ML estimates for materials that may not exist (not simulated directly).

- perovskite LaLuO<sub>3</sub> (100)/rhombohedral RbLuSe<sub>2</sub> (10-14) heterojunction: ML-r²SCAN+rVV10 with HSE06 band edges valence offset (film less substrate) -1.9 eV
- zircon-type NbBO<sub>4</sub> (110)/TiO<sub>2</sub> (100) (P4<sub>2</sub>/mnm) heterojunction: ML-r²SCAN+rVV10 with HSE06 band edges valence offset (film less substrate) -0.2 eV
- hexagonal CrSi<sub>2</sub> (10-10)/rhombohedral MnTiO<sub>3</sub> (0001) heterojunction: ML-r²SCAN+rVV10 with HSE06 band edges valence offset (film less substrate) 2.3 eV
- cubic GeTe (110)/monoclinic HfSe<sub>3</sub> (001) heterojunction: ML-r²SCAN+rVV10 with HSE06 band edges valence offset (film less substrate) 0.8 eV
- monoclinic ZnSiO<sub>3</sub> (110)/trigonal SrMg<sub>2</sub>Sb<sub>2</sub> (0001) heterojunction: ML-r²SCAN+rVV10 with HSE06 band edges valence offset (film less substrate) -4.0 eV
- ε-GaSe (0001)/orthorhombic LaGaO<sub>3</sub> (100) heterojunction: ML-r²SCAN+rVV10 with HSE06 band edges valence offset (film less substrate) 2.0 eV
- monoclinic ZnWO<sub>4</sub> (010)/chalcopyrite CuAlTe<sub>2</sub> (110) heterojunction: ML-r²SCAN+rVV10 with HSE06 band edges valence offset (film less substrate) -3.4 eV
- cubic ZnAl<sub>2</sub>O<sub>4</sub> (100)/cubic ZnGa<sub>2</sub>O<sub>4</sub> (100) heterojunction, fit 2: ML-r²SCAN+rVV10 with HSE06 band edges valence offset (film less substrate) 0.1 eV